Rh4Ca2Sb3As in P-4m2 was studied in ML-r²SCAN, where its bulk modulus K equals 111 GPa.
Within ML-r2SCAN+rVV10, Sr2BaGeSb4Se11 in R-3m is found to have a bulk modulus K of 40.4 GPa.
Within ML-r²SCAN, Mg6USi2NiPd2 in I4/mmm is found to have a bulk modulus K of 79 GPa.
TaZrScSi2 in C2/m was studied in ML-r²SCAN, where its bulk modulus K equals 144 GPa.
Bi4Te3O3 in R-3m was studied in ML-r2SCAN+rVV10, where its bulk modulus K equals 47.3 GPa.
Within ML-r²SCAN, Sc2SeSCl2 in P2/c is found to have a bulk modulus K of 22.4 GPa.
Within ML-r²SCAN, Ag2MoO4 in Fd-3m is found to have a bulk modulus K of 88 GPa.
Within ML-r2SCAN+rVV10, Au5Bi6Ga9Pr3 in I4mm is found to have a bulk modulus K of 70 GPa.